Surrogate-model predictions

Within ML-predicted r2SCAN+rVV10, V(110) with a Sn(110) overlayer is found to have a work of separation of 2.8 J m-2. Within ML-predicted r2SCAN+rVV10, R32 Ni3Se2(10-11) on Fm-3m SnTe(100) (remark: this method failed a lab check: work of separation) is found to have a work of separation of 0.6 J m-2. I41md NbAs(001) on P4/nmm BaHBr(001) was studied in ML-predicted r2SCAN+rVV10 (remark: this method failed a lab check: work of separation), where its work of separation equals 1 J m-2. Within ML-predicted r2SCAN+rVV10, SrTe(100) with a CaSb2O6(10-12) overlayer is found to have a work of separation of 0.8 J m-2. Pm-3m CoGa(110) on Fm-3m SrPo(100) was studied in ML-predicted r2SCAN+rVV10 (remark: this method failed a lab check: work of separation), where its work of separation equals 0.8 J m-2. a Ta(110)/Mg-terminated KMgF3(001) stack was studied in ML-predicted r2SCAN+rVV10 (remark: this method failed a lab check: a work of adhesion's change between two substrates), where its work of separation equals 0.6 J m-2. Nb3Sn(100) with a Ni3Sn4(001) overlayer was studied in ML-predicted r2SCAN+rVV10, where its work of separation equals 2.9 J m-2. Within ML-predicted r2SCAN+rVV10, CdZnTe2(100) [zincblende (110)] with a TiW(110) [bcc (110)] overlayer (remark: this method failed a lab check: work of separation) is found to have a work of separation of 2.1 J m-2. Within ML-predicted r2SCAN+rVV10, Pnma Pt3Ge2(101) on P63mc CdSe(11-20) (remark: this method failed a lab check: work of separation) is found to have a work of separation of 0.9 J m-2. Within ML-predicted r2SCAN+rVV10, GaP(100) with a La2BiO2(101) overlayer (remark: this method failed a lab check: work of separation) is found to have a work of separation of 1.1 J m-2. F-43m NdPdBi(110) on F-43m ZnTe(110) was studied in ML-predicted r2SCAN+rVV10, where its work of separation equals 0.9 J m-2. Within ML-predicted r2SCAN+rVV10, TaVO5(101) with a RbAlF4(001) overlayer is found to have a work of separation of 0.2 J m-2. ZrTe3(001) with a MgB2(0001) overlayer was studied in ML-predicted r2SCAN+rVV10, where its work of separation equals 0.8 J m-2. Within ML-predicted r2SCAN+rVV10, Cmcm VB(010) on Fm-3m LuS(100) is found to have a work of separation of 2.4 J m-2. MnIr(112) with an AuSn(0001) overlayer was studied in ML-predicted r2SCAN+rVV10, where its work of separation equals 3 J m-2. Within ML-predicted r2SCAN+rVV10, Cu15Si4(100) with a Ta2Se(001) overlayer is found to have a work of separation of 0.8 J m-2. cubic GeTe(111) with a TiTc(100) overlayer was studied in ML-predicted r2SCAN+rVV10 (remark: this method failed a lab check: work of separation), where its work of separation equals 3 J m-2. Within ML-predicted r2SCAN+rVV10, Ti(0001) on Ti-ended Ti2SnC(0001) (211 MAX structure) (remark: this method has passed no lab check, and failed one on pairs that react) is found to have a work of separation of 4.4 J m-2. a Be(0001)/OsO2(110) stack was studied in ML-predicted r2SCAN+rVV10 (remark: this method has passed no lab check, and failed one on pairs that react), where its work of separation equals 3.2 J m-2. Within ML-predicted r2SCAN+rVV10, Bi(0001) with a hexagonal C(0001) overlayer is found to have a work of separation of 0.3 J m-2. Within ML-predicted r2SCAN+rVV10, CsPbF3(110) with a TiPtGe(110) overlayer is found to have a work of separation of 1.3 J m-2. cubic CdS(110) with a TaB(001) overlayer was studied in ML-predicted r2SCAN+rVV10 (remark: this method failed a lab check: work of separation), where its work of separation equals 1.9 J m-2. BeS(111)B with a ZrTe2(0001) overlayer was studied in ML-predicted r2SCAN+rVV10 (remark: this method failed a lab check: work of separation), where its work of separation equals 0.4 J m-2. Within ML-predicted r2SCAN+rVV10, ZnAl2S4(100) with a Lu2Ti2O7(100) overlayer is found to have a work of separation of 1.5 J m-2.